Learned estimates of DFT results for real and hypothetical materials

ML-DFT (r2SCAN) gives CuLi2O7V2 in C2/c, monoclinic a distance to the next conduction band of its spin of 0.06 eV.
ML-r2SCAN+U+rVV10 gives H8N2O8V3 in P4bm, tetragonal a distance to the next conduction band of its spin of 0.01 eV.
ML-r2SCAN+rVV10 gives Cs2LaPuS4 in F-43m, cubic a distance to the next conduction band of its spin of 0.02 eV.
ML-DFT (r2SCAN) predicts that Cl2CuFRb in P4/mbm, tetragonal has a distance to the next conduction band of its spin of 0.02 eV.